Estimates, from a fitted model

ML-estimated elastic constant C44 [GPa]:
SmFe4B8: 140
Ni9AgPt3: 100
MnB5: 220
Ge0.8Mo0.2: 100
Lu5Rh3: 26
Fe3.8Au0.2: 110
Mn2.43Fe0.1175Co0.3525Ca0.12Al1.98Si3O12: 100
LiCdCl3: 11
Mn0.4Cr0.6: 100
Co0.07Pt0.93: 90
V0.92Sb0.08: 63
Cu(HS)2: 13
HfAg: 80
Nb0.85B0.15: 74
MnNbPt2: 160
Hf0.8Y0.2O1.909: 79